These calculated values have been blurred a little, so none is exact.

With approximate r2SCAN+rVV10 with HSE06 band edges, the φBn for monolayer Sb2Te3 on Tl(0001) (remark: this method failed a lab check: a barrier's change between two contacts, against spectra) is about -0.60 eV.
Based on approximate r2SCAN meta-GGA, the binding energy Eb for (Sn_{In}-Oᵢ)[−] from Sn_{In}[+] + Oᵢ[2−] (positive means attraction) for a substitutional Sn impurity at the In site complexed with an O self-interstitial in IGZO (InGaZnO₄) (P2/m, monoclinic, an ordered alloy) (remark: Sn_In–O_i(-1) is lower with its parts further apart) is estimated at about 0.3 eV.
Going by approximate r2SCAN meta-GGA, the migration barrier in all three dimensions for Na migration by the interstitial mechanism in Sc2O3 (Ia-3, bixbyite, charge +1) should be about 1.56 eV.
Approximate HSE06+SOC puts the electron barrier from In₀.₈₇₅Ga₀.₁₂₅P into InAs₀.₃₁₂₅P₀.₆₈₇₅ for InₓGa₁₋ₓP (x = 0.875)/InAs₁₋ₓPₓ (x = 0.6875), pseudomorphic on InP(110) at about 0.18 eV.
Result for GaAs/ZnₓMg₁₋ₓSe (x = 0.6875), pseudomorphic on GaAs(110), approximate HSE06+SOC level, hole barrier from GaAs into Zn₀.₆₈₇₅Mg₀.₃₁₂₅Se: about 1.1 eV.
For the electron barrier from phosphorene into WSeTe of a WSeTe/phosphorene heterobilayer, approximate r2SCAN+rVV10 with HSE06 band edges yields 0.48 eV.
For a ZrSe₂/MoₓW₁₋ₓTe₂ (x = 0.75) heterobilayer (remark: unreliable, as it has next to no gap), the approximate r2SCAN+rVV10 with HSE06 band edges electron barrier from Mo₀.₇₅W₀.₂₅Te₂ into ZrSe₂ is -0.9 eV.
What does approximate HSE06 hybrid DFT give for the transition level ε(+/0) measured from the VBM of a vacant Si site complexed with O in an interstitial position in 4H-silicon carbide (P6₃mc, hexagonal) (remark: v_Si–O_i(0) can rearrange into a lower defect; v_Si–O_i can rearrange into a lower defect)? about 0.59 eV.
The approximate r2SCAN with HSE06 band edges number for the φBn of a film of Zr₅Si₃ on Si(111), with Se segregation (remark: this method failed its lab check) is about 0.46 eV.
